These calculated values have been blurred a little, so none is exact.

Q: What is the approximate HSE06+SOC valence band discontinuity ΔEv (positive if higher in ZnS0.4375Te0.5625) for the ZnS0.4375Te0.5625–AlAs0.3125P0.5625Sb0.125 heterointerface on a (110) Ge substrate? A: about 0.0 eV.
We consider the In0.25Ga0.75As0.9375P0.0625–ZnS0.4375Se0.1875Te0.375 heterointerface on a (110) GaAs substrate, for which the approximate HSE06+SOC valence band discontinuity ΔEv (positive if higher in In0.25Ga0.75As0.9375P0.0625) is 0.61 eV.
Question: For the In0.1875Al0.625Ga0.1875N–GaN heterointerface on a (0001) GaN substrate (remark: this method failed a lab check: barrier for holes), what is the valence band discontinuity ΔEv (positive if higher in In0.1875Al0.625Ga0.1875N) in approximate HSE06+SOC? Answer: -0.18 eV.
Property: valence band discontinuity ΔEv (positive if higher in Ca0.5Pb0.5TiO3); system: the Ca0.5Pb0.5TiO3–BaZr0.5Ti0.5O3 heterointerface on a (001) CaHfO3 substrate; approximate dielectric-dependent hybrid+SOC value: about 1.50 eV.
For a system consisting of the In0.125Al0.4375Ga0.4375P–GaAs0.25P0.75 heterointerface on a (110) GaP substrate, the approximate HSE06+SOC valence band discontinuity ΔEv (positive if higher in In0.125Al0.4375Ga0.4375P) is -0.19 eV.
Our approximate HSE06+SOC estimate of the valence band discontinuity ΔEv (positive if higher in GaAs) for the GaAs–In0.0625Al0.25Ga0.6875As0.5P0.5 heterointerface on a (001) GaAs substrate is about 0.20 eV.
Q: What is the approximate HSE06+SOC valence band discontinuity ΔEv (positive if higher in GaAs0.8125P0.1875) for GaAs0.8125P0.1875/GaAs0.25P0.75 on GaAs0.8125P0.1875(001)? A: about 0.10 eV.
For β-In0.25Ga1.75O3/β-Al0.25In0.5Ga1.25O3 on β-In0.25Ga1.75O3(001) (remark: this method failed a lab check: barrier for holes), the valence band discontinuity ΔEv (positive if higher in β-In0.25Ga1.75O3) expected from approximate dielectric-dependent hybrid+SOC is -0.01 eV.
Approximate HSE06+SOC predicts the valence band discontinuity ΔEv (positive if higher in MgS0.625Te0.375) for the MgS0.625Te0.375–MgSe heterointerface on a (001) InP substrate to be 0.90 eV.
If approximate dielectric-dependent hybrid+SOC is used for the β-Al0.25In0.5Ga1.25O3–β-In0.25Ga1.75O3 heterointerface on a (−201) β-In0.25Ga1.75O3 substrate (remark: this method failed a lab check: barrier for holes), the resulting valence band discontinuity ΔEv (positive if higher in β-Al0.25In0.5Ga1.25O3) is about 0.22 eV.
Our approximate HSE06+SOC estimate of the valence band discontinuity ΔEv (positive if higher in AlSb) for the AlSb–GaAs0.125Sb0.875 heterointerface on a (001) InAs substrate is about -0.35 eV.
In this work, the valence band discontinuity ΔEv (positive if higher in In0.25Ga0.75P) for the In0.25Ga0.75P–AlAs0.75P0.25 heterointerface on a (001) In0.0625Ga0.9375As substrate at the approximate HSE06+SOC level is about 0.33 eV.
Applied to the β-Al0.25Ga1.75O3–β-Al0.25In0.25Ga1.5O3 heterointerface on a (001) β-Al0.25In0.25Ga1.5O3 substrate (remark: this method failed a lab check: barrier for holes), approximate dielectric-dependent hybrid+SOC gives the valence band discontinuity ΔEv (positive if higher in β-Al0.25Ga1.75O3) as about -0.06 eV.
Our approximate HSE06+SOC estimate of the valence band discontinuity ΔEv (positive if higher in Al0.75Ga0.25As0.1875Sb0.8125) for the Al0.75Ga0.25As0.1875Sb0.8125–InP heterointerface on a (001) InP substrate is about 0.80 eV.
In the case of the Ba0.5Sr0.5Sn0.5Ti0.5O3–KNbO3 heterointerface on a (001) SrTiO3 substrate, the valence band discontinuity ΔEv (positive if higher in Ba0.5Sr0.5Sn0.5Ti0.5O3) from approximate dielectric-dependent hybrid+SOC is -0.09 eV.
With exchange and correlation described by approximate HSE06+SOC, the valence band discontinuity ΔEv (positive if higher in Hg0.25Zn0.75Te) for the Hg0.25Zn0.75Te–GaSb heterointerface on a (110) GaSb substrate is -0.6 eV.
